Q: What does ML-r2SCAN meta-GGA give for tetragonal BaCoInSc2 (I-4m2, No. 119)?
A: The energy width ΔE of the hyperbolic window is 0.000 eV.

Task: estimate the ML-r2SCAN meta-GGA result for CaAgInS3 (Pnma).
Answer: predicted smallest valence-to-conduction band separation at the same k-point 1.25 eV

Task: estimate the ML-r2SCAN meta-GGA result for hexagonal CaMnTe (P63/mmc, No. 194).
Answer: theoretical minimum κL 0.543 W/m-K

Task: estimate the ML-r2SCAN and HSE06 result for cubic AgAlCr4Te8 (F-43m, No. 216).
Answer: ionic dielectric constant 1.84

Q: What does ML-r2SCAN meta-GGA give for tetragonal La6Ge3P2 (I4/mmm, No. 139)?
A: The S-wave velocity VS is 2.31 km/s.

Task: estimate the ML-r2SCAN meta-GGA result for Zr2Nb4BRu3Au2 (P21/m).
Answer: interband contribution to ε2 at 0.5 eV 77

Q: What does ML-HSE06 hybrid DFT give for monoclinic AuP (P21/c, No. 14)?
A: The predicted smallest valence-to-conduction band separation at the same k-point is 1.32 eV.

Q: What does ML-r2SCAN meta-GGA give for Ca2Au4Zn3 (Cmcm)?
A: The 650 nm reflectance is 73.8 %.